Learned estimates of DFT results (not simulated directly)

With ML-r²SCAN+rVV10, we obtain for Ag2GaIO6 (space group R3) a bulk modulus K of 110 GPa.

With ML-r²SCAN+U, we obtain for bismuth calcium sulfide (Bi₂CaS₁₂) (space group P1) a bulk modulus K of 18.0 GPa.

Calculations on Y₄TiSn₂Se₃S₂ (space group I4₁/amd) with ML-r2SCAN yield a bulk modulus K of 75 GPa.

Calculations on Lu₈Nb₃V₃Te₆S₆ (space group P3) with ML-r²SCAN+rVV10 yield a bulk modulus K of 88 GPa.

Calculations on gallium tin rhodium fluoride (Ga₇Sn₈RhF₄₀) (space group P1̄) with ML-r2SCAN yield a bulk modulus K of 27.9 GPa.

Calculations on PdMo₂In₄ intermetallic (space group R3̄m) with ML-r2SCAN yield a bulk modulus K of 111 GPa.

Calculations on BaZr₆PtPb intermetallic (space group P6̄2m) with ML-r2SCAN yield a bulk modulus K of 71 GPa.

With ML-r²SCAN+U, we obtain for MgNi7Al16O32 (space group Cm) a bulk modulus K of 200 GPa.

With ML-r2SCAN, we obtain for Th₅ScCdPt₄ intermetallic (space group R3̄m) a bulk modulus K of 98 GPa.

With ML-r2SCAN, we obtain for cerium zirconium nitride (Ce₂ZrN₄) (space group Cmce) a bulk modulus K of 184 GPa.

Calculations on Bi7Pb3O2 (space group Cmmm) with ML-r2SCAN yield a bulk modulus K of 39.5 GPa.

With ML-r²SCAN+rVV10, we obtain for Ba2TiSe5 (space group P21/c) a bulk modulus K of 33.3 GPa.

Calculations on strontium indium nitride (SrIn₂N₂) (space group P3̄) with ML-PBEsol yield a bulk modulus K of 89 GPa.

Calculations on Y₃Ir₂AuIn₃ intermetallic (space group P6̄2m) with ML-r2SCAN yield a bulk modulus K of 109 GPa.

Calculations on Ca2TiO4 (space group P-42m) with ML-r2SCAN yield a bulk modulus K of 85 GPa.

Calculations on Ca₃Zn₃Y₂ intermetallic (space group Cmcm) with ML-r2SCAN yield a bulk modulus K of 35.5 GPa.

With ML-r2SCAN, we obtain for Ca₆AuZn₅ intermetallic (space group Cmmm) a bulk modulus K of 39.5 GPa.

Calculations on titanium vanadium cobalt antimonide (TiVCo₂Sb₂) (space group R3m) with ML-r2SCAN yield a bulk modulus K of 147 GPa.

With ML-r2SCAN, we obtain for cesium iron tungsten oxide (Cs₄FeWO₈) (space group P2₁/m) a bulk modulus K of 22.8 GPa.

Calculations on hafnium titanium indium nitride (HfTiInN) (space group P3̄m1) with ML-LDA yield a bulk modulus K of 164 GPa.

Calculations on nickel zinc silicide (Ni₂ZnSi) (space group Fm3̄m) with ML-r2SCAN yield a bulk modulus K of 199 GPa.

Calculations on Cu(VF₆)₂ (space group Ia3̄) with ML-r²SCAN+rVV10 yield a bulk modulus K of 25.9 GPa.

Calculations on potassium mercury chloride (K₆HgCl₈) (space group Fm3̄m) with ML-r²SCAN+rVV10 yield a bulk modulus K of 18.6 GPa.

With ML-r2SCAN, we obtain for Pt₃BiSbSe₂ (space group C2/m) a bulk modulus K of 79 GPa.